README: all listed values are machine-learned estimates of what the stated method would give and should not be cited as calculations or measurements. Some random noise has been added.

With exchange and correlation described by ML-estimated HSE06, the binding energy (neutral pair relative to its separate neutral parts, positive if bound) for the defect formed when an empty Se lattice site captures one Ti atom adsorbed on the sheet in monolayer MoSe2 is about 3.09 eV.
We consider Sn at a site normally held by La as a nearest neighbour of Sb on the O sublattice in rhombohedral LaAlO3, for which the ML-estimated HSE06 pair binding energy (energy of the isolated neutral defects minus that of the neutral pair) is 5.4 eV.
In this work, the pair binding energy for the V_Si defect directly beside Fe on the Si sublattice in Si2N2O (remark: all defects neutral) at the ML-estimated HSE06 level is 2.8 eV.
Property: pair stabilization energy (energy saved by combining two neutral defects into a neutral complex); system: the Fe_i defect with Br on the C sublattice as its nearest neighbour in 4H-SiC; ML-estimated HSE06 value: 1.1 eV.
In ML-estimated HSE06, the binding energy (separated minus paired, all defects neutral) associated with H occupying one O site and the N interstitial side by side in orthorhombic Si2N2O is 5.32 eV.
Here the complex binding energy (sum of the two neutral formation energies minus that of the neutral pair) for a defect pair in ZnTe (F-43m) with interstitial W next to the Fe_Zn substitutional defect is given by ML-estimated HSE06 as 2.3 eV.
This section concerns a pair of adjacent defects in rutile SnO2 comprising the Ag_i defect and one P atom in place of a host Sn atom, whose pair binding energy (neutral charge states, negative if unbound) in ML-estimated HSE06 is 1.86 eV.
In this work, the defect-pair binding energy for Ni at an interstitial site with a single P atom replacing Al as its nearest neighbour in α-Al2O3 (remark: all defects neutral) at the ML-estimated HSE06 level is 3.5 eV.
The ML-estimated HSE06 value of the association energy (energy released on pairing, with all species neutral) for the Te_N substitutional defect as a nearest neighbour of Sb substituting for Ga in GaN (P63mc) is -0.4 eV.
As for the 1NN complex of P substituting for O with Be on the Ti sublattice in TiO2 (I41/amd), the pair dissociation energy (energy needed to split the neutral pair into isolated neutral defects) with ML-estimated HSE06 comes out at 3.2 eV.
Method: ML-estimated HSE06; property: pair binding energy (energy of the isolated neutral defects minus that of the neutral pair); structure: Br occupying one O site directly beside the La_Ge substitutional defect in rutile GeO2; value: about 3.6 eV.
For interstitial N paired with an interstitial Pd atom at nearest-neighbour distance in α-quartz SiO2, the binding energy (cost of moving the two defects far apart, all species neutral) expected from ML-estimated HSE06 is about 4.1 eV.
For reference, the ML-estimated HSE06 neutral-pair binding energy for the H interstitial next to interstitial S in rutile SnO2 is 1.0 eV.
The pair binding energy (neutral charge states, negative if unbound) for the Ag interstitial adjacent to Se at a site normally held by C in C, according to ML-estimated HSE06, is about 1.16 eV.
Modelling substitutional Se on the S site and one O atom in place of a host S atom on neighbouring sites in bulk 2H-WS2 with ML-estimated HSE06, one finds that the neutral-pair binding energy is 0.7 eV.
If you need the binding energy for the nearest-neighbour configuration of one Fe atom in an interstitial position and substitutional Ag on the Hf site in HfO2 (Pca21) (remark: all defects neutral), ML-estimated HSE06 gives about 6.2 eV.
The pair stabilization energy (energy saved by combining two neutral defects into a neutral complex) for Se on the O sublattice as a nearest neighbour of one Bi atom in place of a host Sn atom in SnO2, according to ML-estimated HSE06, is 0.4 eV.
